ML estimates for known or invented materials (not simulated directly)

Crystal  Theory  Remark  Work of separation W_sep [J/m²]
orthorhombic Zr2Se (010)/cubic CdTe (110)  ML-r2SCAN+rVV10  this method failed a lab check  1.54
monoclinic Ag2ZnSiO4 (010)/hexagonal ZnO (11-20)  ML-r2SCAN+rVV10  this method failed a lab check  1.47
rhombohedral RbLuO2 (0001)/tetragonal K2MgH4 (001)  ML-r2SCAN+rVV10  this method failed a lab check  0.12
tetragonal KrF2 (112)/hexagonal WC (10-11)  ML-r2SCAN+rVV10  this method failed a lab check  4.90
orthorhombic Pd7Se4 (110)/orthorhombic CoB (210)  ML-r2SCAN+rVV10  this method failed a lab check  2.73
I4/mmm Sr2TiO4(001) on F-43m InAs(100)  ML-r2SCAN+rVV10  this method failed a lab check  0.78
cubic K2SnCl6 (111)/zinc-blende ZnTe (110)  ML-r2SCAN+rVV10  this method failed a lab check  0.19
orthorhombic MoO3 (100)/orthorhombic SrBi2Ta2O9 (100)  ML-r2SCAN+rVV10  this method failed a lab check  0.36
tetragonal CuAl2 (101)/antifluorite Ir2P (111)  ML-r2SCAN+rVV10  this method failed a lab check  3.57
cubic YMg (110)/cubic BAs (111)B  ML-r2SCAN+rVV10  this method failed a lab check  2.69
hexagonal LiPd (0001)/hexagonal Ti (0001)  ML-r2SCAN+rVV10  this method failed a lab check  4.53
Fm-3m Na2S(111) on P42/mnm TaO2(110)  ML-r2SCAN+rVV10  this method failed a lab check  0.64
cubic Ca (111)/monoclinic Cu2GeS3 (010)  ML-r2SCAN+rVV10  this method failed a lab check  2.63
tetragonal YB4 (100)/rhombohedral B (01-12)  ML-r2SCAN+rVV10  this method failed a lab check  3.18
C2/m CoGe(100) on Pn-3m Cu2O(110)  ML-r2SCAN+rVV10  this method failed a lab check  2.11
Pm-3m ThRh3(111) on P-6m2 WC(10-10), fit 2  ML-r2SCAN+rVV10  this method failed a lab check  4.49
P4/nmm LaSF(001) on I-42d CuInSe2(110)  ML-r2SCAN+rVV10  this method failed a lab check  0.58
fcc Co (111)/hexagonal CuS (0001)  ML-r2SCAN+rVV10  this method failed a lab check  2.45
Pnma YScO3(001) on P42/nmc ZrO2(001), fit 3  ML-r2SCAN+rVV10  this method failed a lab check  2.61
cubic CdS (100)/marcasite-type OsSb2 (101)  ML-r2SCAN+rVV10  this method failed a lab check  1.29
cubic V3Sn (100)/tetragonal LaCuOS (001)  ML-r2SCAN+rVV10  this method failed a lab check  2.59
tetragonal CuBSe2 (101)/tetragonal La2O2Te (101), fit 2  ML-r2SCAN+rVV10  this method failed a lab check  0.78
tetragonal Ti4O5 (101)/hexagonal MoSe2 (0001)  ML-r2SCAN+rVV10  this method failed a lab check  1.47
cubic Li2S (111)/rhombohedral ZnSnF6 (01-12)  ML-r2SCAN+rVV10  this method failed a lab check  0.30